At the ML-r2SCAN with hybrid band edges level, the a-Zr0.6Ge0.4O2–indium phosphide interface (remark: a learned potential made the glass; this method failed a lab check) shows a conduction band step from InP to Zr0.6Ge0.4O2 of 2.22 eV.
According to ML-r2SCAN with hybrid band edges, the a-BeZrO3–SiGe interface (remark: a learned potential made the glass; this method failed a lab check) has a conduction band step from SiGe to BeZrO3 of 2.01 eV.
According to ML-r2SCAN with hybrid band edges, the a-TaYO4–gallium nitride interface (remark: a learned potential made the glass; this method failed a lab check) has a conduction band step from GaN to TaYO4 of 1.57 eV.
At the ML-r2SCAN with hybrid band edges level, the a-Al0.7Ca0.3O1.35–1L tungsten disulfide interface (remark: a learned potential made the glass; this method failed a lab check) shows a conduction band step from WS2 to Al0.7Ca0.3O1.35 of 2.65 eV.
At the ML-r2SCAN with hybrid band edges level, amorphous Nb0.7Ta0.3O2.5 on 4H-SiC (remark: a learned potential made the glass; this method failed a lab check) shows a conduction band step from 4H-SiC to Nb0.7Ta0.3O2.5 of -0.09 eV.
According to ML-r2SCAN with hybrid band edges, the a-Al0.5Ti0.5O1.27N0.32–InGaP2 interface (remark: a learned potential made the glass; this method failed a lab check) has a conduction band step from InGaP2 to Al0.5Ti0.5O1.27N0.32 of 0.84 eV.
At the ML-r2SCAN with hybrid band edges level, the a-Al0.9La0.1O0.91N0.39–1L molybdenum ditelluride interface (remark: a learned potential made the glass; this method failed a lab check) shows a conduction band step from MoTe2 to Al0.9La0.1O0.91N0.39 of 1.68 eV.
According to ML-r2SCAN with hybrid band edges, amorphous LaSmO3 on GaN (remark: a learned potential made the glass; this method failed a lab check; 4f levels left out) has a conduction band step from GaN to LaSmO3 of 1.49 eV.
At the ML-r2SCAN with hybrid band edges level, the a-Sr2N2O7–InGaAs2 interface (remark: a learned potential made the glass; this method failed a lab check) shows a conduction band step from InGaAs2 to Sr2N2O7 of 2.58 eV.
According to ML-r2SCAN with hybrid band edges, amorphous Dy0.6Al0.4O1.5 on InAlAs2 (remark: a learned potential made the glass; this method failed a lab check; 4f levels left out) has a conduction band step from InAlAs2 to Dy0.6Al0.4O1.5 of 1.85 eV.
According to ML-r2SCAN with hybrid band edges, the a-Sn0.8Ba0.2O1.8–1L molybdenum disulfide interface (remark: a learned potential made the glass; this method failed a lab check) has a conduction band step from MoS2 to Sn0.8Ba0.2O1.8 of -0.36 eV.
At the ML-r2SCAN with hybrid band edges level, amorphous Hf0.8C0.2O2 on GaN (remark: a learned potential made the glass; this method failed a lab check) shows a conduction band step from GaN to Hf0.8C0.2O2 of 2.16 eV.
At the ML-r2SCAN with hybrid band edges level, the a-Ga0.6Ac0.4O1.5–gallium nitride interface (remark: a learned potential made the glass; this method failed a lab check) shows a conduction band step from GaN to Ga0.6Ac0.4O1.5 of 0.99 eV.
According to ML-r2SCAN with hybrid band edges, the a-Ti0.9Lu0.1O1.95–1L molybdenum disulfide interface (remark: a learned potential made the glass; this method failed a lab check) has a conduction band step from MoS2 to Ti0.9Lu0.1O1.95 of 0.58 eV.
At the ML-r2SCAN with hybrid band edges level, the a-Ti0.7Zr0.3O2–silicon interface (remark: a learned potential made the glass; this method failed a lab check) shows a conduction band step from Si to Ti0.7Zr0.3O2 of 0.25 eV.
According to ML-r2SCAN with hybrid band edges, the a-Ta0.9Ge0.1O2.45–4H-SiC interface (remark: a learned potential made the glass; this method failed a lab check) has a conduction band step from 4H-SiC to Ta0.9Ge0.1O2.45 of 0.42 eV.
According to ML-r2SCAN with hybrid band edges, the a-Ta0.9Sm0.1O2.4–gallium antimonide interface (remark: a learned potential made the glass; this method failed a lab check; 4f levels left out) has a conduction band step from GaSb to Ta0.9Sm0.1O2.4 of 1.38 eV.
At the ML-r2SCAN with hybrid band edges level, the a-Zn0.9Sc0.1O1.05–gallium nitride interface (remark: a learned potential made the glass; this method failed a lab check) shows a conduction band step from GaN to Zn0.9Sc0.1O1.05 of -0.50 eV.
At the ML-r2SCAN with hybrid band edges level, the a-In0.7Pr0.3O1.5–4H-SiC interface (remark: a learned potential made the glass; this method failed a lab check; 4f levels left out) shows a conduction band step from 4H-SiC to In0.7Pr0.3O1.5 of -1.85 eV.
According to ML-r2SCAN with hybrid band edges, amorphous Hf1O1.45N0.36 on InAs (remark: a learned potential made the glass; this method failed a lab check) has a conduction band step from InAs to Hf1O1.45N0.36 of 2.90 eV.
At the ML-r2SCAN with hybrid band edges level, the a-Hf0.9Ba0.1O1.9–4H-SiC interface (remark: a learned potential made the glass; this method failed a lab check) shows a conduction band step from 4H-SiC to Hf0.9Ba0.1O1.9 of 0.84 eV.
According to ML-r2SCAN with hybrid band edges, the a-Sn0.8Lu0.2O1.9–germanium interface (remark: a learned potential made the glass; this method failed a lab check) has a conduction band step from Ge to Sn0.8Lu0.2O1.9 of -0.25 eV.
At the ML-r2SCAN with hybrid band edges level, amorphous Y2Ti2O7 on GaN (remark: a learned potential made the glass; this method failed a lab check) shows a conduction band step from GaN to Y2Ti2O7 of 1.05 eV.
At the ML-r2SCAN with hybrid band edges, after melting in r2SCAN level, the a-HfO1.71P0.19–silicon interface (remark: this method failed a lab check) shows a conduction band step from Si to Hf1O1.71P0.19 of 1.59 eV.